Estimates for ideal, clean interfaces

Pm-3m ThRh3(110) on I-42d AgInS2(101) by surrogate r²SCAN+rVV10 (remark: this method failed a lab check: work of separation) => W_sep 2.57 J/m^2
Fm-3m HfB12(100) on Pnma MoGe2(101) by surrogate r²SCAN+rVV10 => W_sep 2.89 J/m^2
LaCuO2 (01-12) on a HfSiO4 (100) substrate by surrogate r²SCAN+rVV10 => W_sep 1.47 J/m^2
VIr3 (111) on an YRh2 (111) substrate by surrogate r²SCAN+rVV10 => W_sep 4.16 J/m^2